Machine-learning estimates, not calculations

body-centered cubic W(110)/tetragonal Hf₃Ge(110) junction / ML-predicted r2SCAN+rVV10 / work of interfacial separation: 5.04 J m-2
tetragonal Ir₃Si(101)/body-centered cubic K(110) junction / ML-predicted r2SCAN+rVV10 / work of interfacial separation: 1.47 J m-2